Properties predicted by machine learning for materials that may not exist:

When CaSc8Co2NiGe19 (space group P-3m1) is calculated with ML-DFT-r2SCAN, the predicted electronic band gap is 0.00 eV.
When O vacancy in AuScAs2O7 (space group C2) is calculated with ML-r2SCAN with HSE06 band edges (remark: further charges may be stable), the charge-state transition level (+/0) referenced to the VBM is 0.76 eV.
When ZnO/In0.1875Al0.5Ga0.3125N on GaN(0001) is calculated with ML-HSE06 + SOC (remark: this method failed a lab check), the barrier height for holes going from the first layer to the second layer is 0.22 eV.
We ran ML-DFT-r2SCAN on Y3Ca2Si3O11N (space group F222) and found that its formation energy per atom is -3.34 eV/atom.
We ran ML-r2SCAN with HSE06 band edges on Li replacing Ca in Ba3CaO4 (space group Cmmm) (remark: further charges may be stable) and found that its charge-state transition level (0/-) referenced to the VBM is 0.44 eV.
We ran ML-r2SCAN+rVV10 on bilayer CuI (remark: this method failed a lab check) and found that its ideal work of separation is 0.255 J m-2.
When BaVGaRuO6 (space group R-3c) is calculated with ML-r2SCAN and HSE06, the optical dielectric constant is 5.45.
We ran ML-r2SCAN with HSE06's shift on amorphous Si57Mg26Y17 oxide (remark: a learned potential made the glass; this method failed a lab check) and found that its predicted Tauc optical gap is 6.42 eV.
When monolayer BiOCl/NiSi2(111) is calculated with ML-r2SCAN+rVV10 with HSE06 band edges (remark: this method failed a lab check), the Schottky barrier Φ_n is -0.09 eV.
We ran ML-DFT-r2SCAN on glassy Al0.75Na0.25O1.25 (remark: a learned potential made the glass) and found that its static dielectric constant is 7.7.
We ran ML-DFT-r2SCAN on glassy Fe0.51N0.3B0.12Ta0.07 (remark: a learned potential made the glass; the modulus is about 15% above a fully relaxed glass's) and found that its tensile modulus is 161 GPa.
We ran ML-DFT-r2SCAN on NiS (space group Pm-3m) and found that its electron-phonon resistivity at 300 K is 28.3 uOhm cm.